Calculated results with some random noise added

Calculations on Mg substituting for Hf adjacent to one Ta atom in place of a host Hf atom in monoclinic HfO2 with approximate HSE06 yield an association energy for Mg_Hf(-2) + Ta_Hf(0) → Mg_Hf–Ta_Hf(-2) of 0.15 eV.